Estimates from a network trained on simulations for possibly hypothetical materials (not calculations).

[ML-r2SCAN] intermetallic RhCuZnGa in F4̄3m: bulk modulus divided by modulus of rigidity = 5.27